compound  space group  system  theory  remark  result
amorphous silicon aluminum yttrium oxynitride (Al/(Si+Al+Y) = 0.33, Y/(Si+Al+Y) = 0.1, N/(N+O) = 0.4)  -  -  ML-r²SCAN with HSE06's shift  a learned potential made the glass; this method failed a lab check  estimated Tauc bandgap Eg 5.0 eV
TiNi24Si7  Pm-3m  -  ML-PBEsol  -  estimated energy gap 0.0 eV
Y4Mg3Ba3O12  I4/mcm  -  ML-r2SCAN  -  hole effective mass mh* 2.2 m_e
CuBeNb6  Cm  -  ML-r2SCAN  -  ωp 4.2 eV
amorphous silicon scandium strontium oxynitride (Sc/(Si+Sc+Sr) = 0.41, Sr/(Si+Sc+Sr) = 0.1, N/(N+O) = 0.09)  -  -  ML-r2SCAN  a learned potential made the glass  estimated band gap Eg including band-tail states 3.7 eV
PdCu2BaS4  P3_121  copper vacancy  ML-HSE06  further charges may be stable  transition level ε(0/-) measured from the VBM 0.1 eV
bilayer CoTe2  -  -  ML-r²SCAN+rVV10  this method failed a lab check  ideal work of separation 0.79 J/m^2
BaTiO3/Sr0.5Pb0.5HfO3 on KTaO3(001)  -  -  an ML model of a dielectric-dependent hybrid + spin-orbit coupling  this method failed a lab check  VBO (BaTiO3 − Sr0.5Pb0.5HfO3) -0.5 eV
amorphous Ga33Ge5Se62  -  -  ML-r²SCAN+rVV10  a learned potential made the glass  gravimetric density 4.7 g cm⁻³
crystalline Nb3Al on amorphous HfO2  -  -  ML-r2SCAN  a learned potential made the glass  unrelaxed work of separation 2.8 J/m^2
MgSi2P3O12  P-1  (100) facet, from the bulk band edges  ML-HSE06  -  ionization energy 8.8 eV
Sr2YAlTe5  Cmc21  (010) surface, from the bulk band edges  ML-r2SCAN  -  ionization energy 5.8 eV
a-Se0.62Ti0.29Ag0.09  -  -  ML-r2SCAN  a learned potential made the glass  low-frequency dielectric constant 24
Sr3Sn7Te18Pb8  P2_1  -  ML-r²SCAN+rVV10  -  incompressibility 34 GPa
Au(111) on a SrO-terminated SrTiO3(001) substrate  -  -  ML-r²SCAN+rVV10 with HSE06 band edges  -  n-SBH 2.3 eV
Mn5ZrCa2FrO13  Ima2  -  ML-r2SCAN  -  incompressibility 144 GPa
Li8Al6HHg6O26F  P1  -  ML-HSE06  -  estimated energy gap 2.7 eV
amorphous Hf94Zr6 oxynitride with 6% N  -  -  ML-r²SCAN with HSE06's shift  a learned potential made the glass; this method failed a lab check  estimated Tauc bandgap Eg 4.5 eV
GaY5Te4  I4/m  -  ML-r²SCAN, from the Fermi surface  -  mean plasma energy ħω_p 3.5 eV
a-Zr0.36Ti0.36Al0.15Hf0.13O1.93  -  -  ML-r²SCAN+rVV10  a learned potential made the glass  gravimetric density 5.2 g cm⁻³
Y2OSe  P4/nmm  -  ML-r2SCAN  -  ωp 1.9 eV
Cd2Br3Cl  Pm  -  ML-r²SCAN+rVV10  -  effective mass of electrons 0.3 m_e
WS2  P6_3/mmc  iron-for-tungsten substitution  ML-r²SCAN+rVV10 with HSE06 band edges  further charges may be stable  transition level ε(0/-) measured from the VBM 0.7 eV
GaIr2Mg8  C2/m  (201) facet  ML-r2SCAN  -  surface formation energy 1.0 J/m^2
AlV4Se8  F-43m  -  ML-HSE06  -  effective mass of electrons 1.9 m_e
LaNa6Sb3  R-3m  -  ML-r2SCAN  -  estimated energy gap 0.9 eV
bilayer 1T-Nb2CS2  -  -  ML-r²SCAN+rVV10  this method failed a lab check  ideal work of separation 0.39 J/m^2
MoSi2N4 monolayer in contact with Pd(111)  -  -  ML-r²SCAN+rVV10  -  unrelaxed work of separation W_sep 0.6 J/m^2
TiLa2BaN4  P-1  -  ML-r2SCAN  -  estimated energy gap 1.8 eV
Ti7CaSrO16  R-3  -  ML-r2SCAN  -  electronic contribution to the dielectric constant from r2SCAN 5.9
Hf5Y2La3N10  R3m  -  ML-r2SCAN  -  incompressibility 203 GPa
amorphous Ag27S30Se43  -  -  ML-r²SCAN+rVV10  a learned potential made the glass  gravimetric density 5.2 g cm⁻³